Estimated by a model fitted to DFT

An interstitial vanadium atom complexed with Zr at the Al position in α-Al2O3 (R-3c) was studied in surrogate HSE (remark: shallow levels aren't counted), where its transition level above valence band (-1/-2) equals 7.74 eV.

Te at the C position complexed with B at the C position in 3C-SiC was studied in surrogate HSE (remark: shallow levels aren't counted), where its transition level below conduction band (+2/+1) equals 2.14 eV.

Migration of the Fe_Ga–v_Ga pair in wurtzite GaN (4- charge state) was studied in ML-estimated r²SCAN, where its migration barrier equals 2.03 eV.

An interstitial Be atom complexed with W at the Hf position in monoclinic HfO2 was studied in surrogate HSE, where its binding energy (positive if they attract) (W_Hf(0) + Be_i(+1) → W_Hf–Be_i(+1)) equals 0.87 eV.

Within surrogate HSE, Re on Zr's site next to interstitial Na in HfZrO4 (Pc) (an ordered alloy) (remark: shallow levels aren't counted) is found to have a transition level below conduction band (-2/-3) of 0.24 eV.

Within surrogate HSE, a substitutional S dopant complexed with a substitutional Cu dopant in diamond cubic Si (Fd-3m) is found to have a binding energy (positive if they attract) (Cu_Si(-1) + S_Si(+2) → Cu_Si–S_Si(+1)) of 2.04 eV.

W at the Ga position complexed with Cu at the Ga position in β-Ga2O3 was studied in ML-HSE (remark: shallow levels aren't counted), where its transition level above valence band (0/-1) equals 3.19 eV.

Within ML-HSE, Se at the S position complexed with Fe at the Mo position in 2H-MoS2 (P63/mmc) is found to have a binding energy (positive if they attract) (Fe_Mo(0) + Se_S(0) → Fe_Mo–Se_S(0)) of -0.05 eV.